Machine-learning estimates, not calculations

ML-predicted r2SCAN+rVV10 gives Nb3Au(100) (Pm-3n) on top of Lu2WO6(101) (P2/c) (remark: this method failed a lab check: work of separation) an interfacial work of separation of 2.55 J/m^2.

ML-predicted r2SCAN+rVV10 gives Au(110) (Fm-3m) on top of Zr5Al3C(10-11) (P63/mcm) an interfacial work of separation of 3.76 J/m^2.

ML-predicted r2SCAN+rVV10 gives TiAl3(001) (I4/mmm) on top of W2C(010) (Pbcn) an interfacial work of separation of 4.5 J/m^2.

ML-predicted r2SCAN+rVV10 gives Pnma PtGe(011) on P212121 BaSiO3(001) (remark: this method failed a lab check: work of separation) an interfacial work of separation of 1 J/m^2.

ML-predicted r2SCAN+rVV10 predicts that Cu6Sn5(001) (C2/c) on top of Ge(100) (Fd-3m) (remark: this method failed a lab check: work of separation) has an interfacial work of separation of 1.71 J/m^2.

ML-predicted r2SCAN+rVV10 gives CuGaSe2(110) (I-42d) on top of BaSrTi2O6(100) (I4mm) [perovskite (110)] an interfacial work of separation of 0.76 J/m^2.

ML-predicted r2SCAN+rVV10 predicts that ZrPtGe(100) (Pnma) on top of Au2O3(110) (Fdd2) (remark: this method failed a lab check: work of separation) has an interfacial work of separation of 6.43 J/m^2.

ML-predicted r2SCAN+rVV10 predicts that a RuAl(110) coating on MoB(110) (α-MoB type) (remark: this method has passed no lab check, and failed one on pairs that react) has an interfacial work of separation of 4.1 J/m^2.

ML-predicted r2SCAN+rVV10 gives AgIn5Se8(001) (P-42m) on top of BiOCl(001) (P4/nmm) an interfacial work of separation of 0.18 J/m^2.

ML-predicted r2SCAN+rVV10 gives CuAl2(101) (I4/mcm) on top of Tm(0001) (P63/mmc) an interfacial work of separation of 3.02 J/m^2.

ML-predicted r2SCAN+rVV10 predicts that TbHg(110) (Pm-3m) on top of ZrB2(11-20) (P6/mmm) has an interfacial work of separation of 3.21 J/m^2.

ML-predicted r2SCAN+rVV10 predicts that NbSe2(0001) (P63/mmc) on top of PdSb2(111) (Pa-3) has an interfacial work of separation of 1.15 J/m^2.

ML-predicted r2SCAN+rVV10 predicts that LaZn5(11-21) (P6/mmm) on top of Pr2O2Te(101) (I4/mmm) (remark: this method failed a lab check: work of separation) has an interfacial work of separation of 1.12 J/m^2.

ML-predicted r2SCAN+rVV10 gives HfS3(001) (P21/m) on top of BaBiO3(010) (C2/m) an interfacial work of separation of 0.55 J/m^2.

ML-predicted r2SCAN+rVV10 predicts that a Co(0001) coating on TiSi-terminated Ti5Si3(0001) (Mn5Si3 type) (remark: this method has passed no lab check, and failed one on pairs that react) has an interfacial work of separation of 4.11 J/m^2.

ML-predicted r2SCAN+rVV10 gives Os(0001) on Mo-ended Mo3Si(001) (A15 structure) (remark: this method has passed no lab check, and failed one on pairs that react) an interfacial work of separation of 4.39 J/m^2.

ML-predicted r2SCAN+rVV10 predicts that MoC(11-20) (P-6m2) on top of ScTaO4(010) (P2/c) (remark: this method failed a lab check: work of separation) has an interfacial work of separation of 1.87 J/m^2.

ML-predicted r2SCAN+rVV10 gives V2O5(001) (P21/m) on top of MoS2(0001) (R3m) an interfacial work of separation of 0.22 J/m^2.

ML-predicted r2SCAN+rVV10 gives MgCu2(110) (Fd-3m) on top of LaSF(001) (P4/nmm) (remark: this method failed a lab check: work of separation) an interfacial work of separation of 1.28 J/m^2.

ML-predicted r2SCAN+rVV10 predicts that TbMg(110) (Pm-3m) on top of NaF(100) (Fm-3m) (remark: this method failed a lab check: work of separation) has an interfacial work of separation of 0.45 J/m^2.

ML-predicted r2SCAN+rVV10 gives Cr2AlC(0001) (P63/mmc) on top of MgSiAs2(001) (I-42d) (remark: this method failed a lab check: work of separation) an interfacial work of separation of 3.21 J/m^2.

ML-predicted r2SCAN+rVV10 gives HfB2(0001) (P6/mmm) on top of Zr2Si(101) (I4/mcm) an interfacial work of separation of 4.78 J/m^2.

ML-predicted r2SCAN+rVV10 predicts that I4/mmm In(001) on Cmcm CaTi2O4(010) has an interfacial work of separation of 1.38 J/m^2.

ML-predicted r2SCAN+rVV10 predicts that YGa2(11-20) (P6/mmm) on top of InAs(111)A (F-43m) (remark: this method failed a lab check: work of separation) has an interfacial work of separation of 1.93 J/m^2.

ML-predicted r2SCAN+rVV10 gives MoGe2(100) (Pnma) on top of MgF2(110) (P42/mnm) (remark: this method failed a lab check: work of separation) an interfacial work of separation of 0.35 J/m^2.

ML-predicted r2SCAN+rVV10 gives Ti3AlN(100) (Pm-3m) on top of CaNb2O4(100) (Pbcm) (remark: this method failed a lab check: work of separation) an interfacial work of separation of 1.84 J/m^2.

ML-predicted r2SCAN+rVV10 predicts that MoB(001) (I41/amd) on top of Rb3AuO(110) (Pm-3m) (remark: this method failed a lab check: work of separation) has an interfacial work of separation of 0.55 J/m^2.

ML-predicted r2SCAN+rVV10 gives a Cu3Au(111) coating on AlF3(11−20) (rhombohedral trifluoride type) (remark: this method failed a lab check: a work of adhesion's change between two substrates) an interfacial work of separation of 0.3 J/m^2.

ML-predicted r2SCAN+rVV10 gives Sm(0001) (P63/mmc) on top of Pt2Si(101) (I4/mmm) an interfacial work of separation of 3.63 J/m^2.

ML-predicted r2SCAN+rVV10 gives InTe(100) (Fm-3m) on top of La(111) (Fm-3m) an interfacial work of separation of 2.08 J/m^2.

ML-predicted r2SCAN+rVV10 gives In(001) (I4/mmm) on top of YSi2(10-11) (P6/mmm) an interfacial work of separation of 1.09 J/m^2.

ML-predicted r2SCAN+rVV10 predicts that Ta5N6(0001) (P63/mcm) on top of YbHg(100) (Pm-3m) has an interfacial work of separation of 2.34 J/m^2.